Estimates, from a fitted model

For each compound: ML-estimated bandgap [eV]; ML-estimated total thermal conductivity [W/mK]; ML-estimated highest zone-centre phonon frequency [cm⁻¹]; ML-estimated volume per atom [Å³]; ML-estimated modulus of elasticity [gigapascals]
K3P5S18Zr2: 2.7, 1.09, 598, 25.1, 27.1
La₅As₂Se₉Cl₃: 2.0, 0.84, 264, 26.6, 59
Ga₀.₁₇Zr₀.₉₅Ti₀.₀₅Se₂: 0.61, 1.25, 295, 24.4, 66
SbS: 1.3, 1.44, 302, 25.5, 37.5
BaSr₀.₇Ca₀.₃SiS₄: 3.9, 0.89, 563, 25.3, 49.9
rhombohedral CoGa₂O₆Sn [R3̄, no. 148]: 2.6, 5.5, 730, 11.03, 194
K2ReWO6: 1.1, 4.71, 847, 12.74, 202
cubic Mg₀.₂₅Zn₀.₇₅Rh₂O₄ [Fd3̄m, no. 227]: 2.1, 8.7, 645, 11.07, 158
BaFeMo₃O₈: 0.9, 3.25, 773, 12.07, 160
In₂B(SbO₄)₃: 3.3, 7.3, 1089, 11.95, 152
RbHfCuS₃: 1.6, 1.05, 338, 22.2, 65
CsEuI3: 2.7, 0.66, 121, 48.5, 17.2
CsGd₀.₃Tb₀.₇Se₄: 1.6, 0.74, 259, 31.0, 37.3
Ga0.0824Sn0.9476Te: 0.28, 1.58, 81.0, 31.5, 55
monoclinic GdHTeO₅ [P2₁/c, no. 14]: 4.1, 2.06, 1597, 11.55, 138
K₆Ho₃WO₄F₁₃: 4.9, 1.18, 767, 15.99, 58
orthorhombic Ag₂GeHgSe₄ [Pmn2₁, no. 31]: 1.0, 0.406, 282, 25.8, 38.2
LiVBaO4: 3.6, 2.32, 912, 14.53, 73
KSr₀.₈₅Ca₀.₁₅P: 1.6, 1.18, 244, 31.4, 40.1
CuHg₂GaS₃.₇Te₀.₃: 1.1, 0.99, 355, 22.2, 62
cubic Na₃P₀.₇₅As₀.₂₅SSe₃ [I4̄3m, no. 217]: 2.5, 0.73, 487, 24.3, 21.3
NiC0.2N1.8O6: 3.9, 2.78, 1797, 11.75, 48.4
ZrCdO₃: 4.3, 5.2, 653, 12.91, 168
Na₂ZnSnS₄: 2.6, 1.94, 381, 24.4, 28.2
CsGaI₃: 2.3, 0.401, 209, 43.6, 14.1
K₀.₈Rb₀.₂YbP₄O₁₂: 4.0, 2.93, 1273, 13.77, 76
Lu₁.₂Y₀.₈O₃: 5.6, 6.9, 633, 14.30, 194
Ir₂Sn₃Te₃: 0.25, 7.8, 209, 25.2, 133
PbRu₂O₆: 0.34, 5.2, 675, 13.22, 104
Cs2Ta4S11: 1.3, 1.26, 460, 25.9, 42.4
As₂W₃S₂O₁₂: 2.8, 2.30, 1029, 15.30, 56
ZnPO₃: 5.9, 3.60, 1083, 11.76, 103